Approximate values: calculated results with some random noise added.

For a defect pair of a lanthanum dopant on a hafnium site and a tantalum dopant on a hafnium site in HZO (HfZrO₄) (Pc, No. 7, an ordered alloy), the approximate DFT-r2SCAN (-/2-) charge transition level above the VBM is 4.3 eV.
Within the approximate DFT-HSE06 approximation, the (2+/0) charge transition level above the VBM for a defect pair of a hydrogen interstitial defect and a hydrogen interstitial defect in wurtzite beryllia (P6₃mc, No. 186) takes the value about 4.17 eV.
The (2+/+) charge transition level above the VBM obtained with approximate DFT-r2SCAN for a defect pair of a calcium dopant on a gallium site and a chlorine dopant on an oxygen site in beta-gallia (C2/m, No. 12) is about -0.31 eV.
Within approximate DFT-r2SCAN, the (0/-) charge transition level above the VBM for a defect pair of a zirconium dopant on a scandium site and a vacancy on the oxygen sublattice in cubic scandium(III) oxide (Ia3̄, No. 206) comes to about 4.49 eV.
For a defect pair of a vacancy on the silicon sublattice and a hydrogen interstitial defect in disilicon dinitride oxide (Si₂N₂O) (Cmc2₁, No. 36) (remark: v_Si–H_i(-3) may not be converged), the (2-/3-) charge transition level above the VBM at the approximate PBE0 level of theory is 3.8 eV.
The (-/3-) charge transition level above the VBM for B on N's site next to Mg on B's site in h-BN (P63/mmc) (remark: B_N–Mg_B(-3) has rearranged away from the named sites; B_N–Mg_B(-3) may not be converged), according to approximate DFT-r2SCAN, is about 4.7 eV.
When an oxygen divacancy in cubic yttrium(III) oxide (Ia3̄, No. 206) is treated with approximate PBE0, the (0/-) charge transition level above the VBM is about 5.72 eV.
